Estimates, from a fitted model

# ML-estimated volume per atom [Å³/atom]; ML-estimated bulk modulus [GPa]; ML-estimated thermal conductivity κ [W/(m K)]; ML-estimated formation enthalpy [eV/at.]
V2PbO5: 13.31, 53, 2.48, -2.21
potassium palladium sulfide K2PdS10: 24.6, 17.1, 1.55, -0.51
MgH8Ir6O4: 9.37, 142, 11.1, -0.60
DyH5Pb6O8: 15.26, 43.0, 1.03, -1.25
WH6C2Se2NO: 12.84, 14.9, 1.56, -0.31
Sr2F2Fe2OSe2: 17.34, 66, 2.19, -2.32
triclinic CuP3O9 (space group #2): 12.58, 35.5, 4.44, -2.10
TeAsI3Cl6: 33.3, 10.8, 0.59, -0.49
ReSe3Br5: 30.1, 11.3, 0.96, -0.35
Na6Zn2H3C9F: 13.73, 30.3, 1.87, -0.23
Rb3YCl6: 34.6, 15.6, 0.95, -2.44
cerium silver oxide CeAgO2: 17.82, 102, 3.73, -2.48
samarium titanium palladium oxide Sm2TiPdO6: 12.38, 169, 2.29, -3.07
CoH7C2SbS8: 15.88, 14.9, 1.22, -0.16
Ru2V2Li2Ba6O17: 14.15, 86, 1.50, -2.59
zinc nickel germanide ZnNi3Ge: 12.11, 161, 19.1, -0.33